Machine-learning estimates, not calculations

crystal, theory, remark, work per unit area to separate the interface into two free surfaces [J m⁻²]
hcp Os(10-10) on top of cubic TiC(100), estimated r2SCAN+rVV10, -, 3.9
Fd-3m LaRh2(111) on P6/mmm YCu5(11-21), estimated r2SCAN+rVV10, -, 2.8
cubic RuAl(110) on top of cubic ZrMo2(110), estimated r2SCAN+rVV10, -, 4.7
cubic ScSe(100) on top of cubic YIr2(100), estimated r2SCAN+rVV10, -, 2.4
cubic TaC(100) on top of rock-salt LaBi(100), estimated r2SCAN+rVV10, -, 1.1
hexagonal Hf2S(10-10) on top of tetragonal MgF2(110), estimated r2SCAN+rVV10, this method failed a lab check: work of separation, 0.5
orthorhombic YGe3(010) on top of fluorite CaF2(110), estimated r2SCAN+rVV10, this method failed a lab check: work of separation, 1.3
orthorhombic Sb2S3(101) on top of orthorhombic SiS2(010), estimated r2SCAN+rVV10, -, 0.2